Surrogate-model predictions

[ML-estimated HSE] monoclinic gallia, defect pair of Si incorporated on the O sublattice and Al incorporated on the Ga sublattice (remark: shallow levels aren't counted): (2+/0) charge transition level above the VBM = 2.57 eV